Surrogate-model predictions

When a film of orthorhombic Pt3Ge2(100) on orthorhombic Ga(100) is calculated with estimated r2SCAN+rVV10, the work of interfacial separation is 2.74 J/m^2.

When Fm-3m Rh(111) on I4/mmm TiH2(101) is calculated with estimated r2SCAN+rVV10, the work of interfacial separation is 3.74 J/m^2.

We ran estimated r2SCAN+rVV10 on a film of orthorhombic InS(010) on trigonal ZrSe2(0001) and found that its work of interfacial separation is 0.22 J/m^2.

When a film of monoclinic NbTe2(20-1) on orthorhombic TaB(010) is calculated with estimated r2SCAN+rVV10, the work of interfacial separation is 2.49 J/m^2.

We ran estimated r2SCAN+rVV10 on a film of hexagonal AlN(11-20) on orthorhombic Si2N2O(110) and found that its work of interfacial separation is 3.61 J/m^2.

When a film of tetragonal ZrAl3(001) on hexagonal Nb2AlC(0001) is calculated with estimated r2SCAN+rVV10, the work of interfacial separation is 4.3 J/m^2.

We ran estimated r2SCAN+rVV10 on the interface between La(001) and MoC(10−10) (remark: this method has passed no lab check, and failed one on pairs that react) and found that its work of separation (WoS) is 3.63 J/m^2.

We ran estimated r2SCAN+rVV10 on a film of trigonal Sc2C(0001) on hexagonal Y5Si3(10-10) and found that its work of interfacial separation is 2.57 J/m^2.